Values estimated by a neural network for materials that may not exist (not simulated directly):

amorphous Ge31Sb25Se44 (at.%) was studied in ML-r2SCAN+rVV10 (remark: a learned potential made the glass), where its density ρ equals 5.11 g/cm3.
Within ML-r2SCAN+rVV10, a-TiZrAlOx (Ti:Zr:Al = 77:18:5) (remark: a learned potential made the glass) is found to have a density ρ of 4.22 g/cm3.
amorphous Hf0.91Al0.09O0.878N0.718 was studied in ML-r2SCAN+rVV10 (remark: a learned potential made the glass), where its density ρ equals 9.64 g/cm3.
Within ML-r2SCAN+rVV10, amorphous (Y2O3)0.56(Nb2O5)0.24(Al2O3)0.13(La2O3)0.07 (remark: a learned potential made the glass) is found to have a density ρ of 5.08 g/cm3.